Estimated by a model fitted to DFT

compound & case & method & charge-neutral pair binding energy [eV] \\
\hline
monoclinic HfO2 & complex of a single P atom replacing Hf and interstitial F at nearest-neighbour separation & ML-HSE06 & 3.86 \\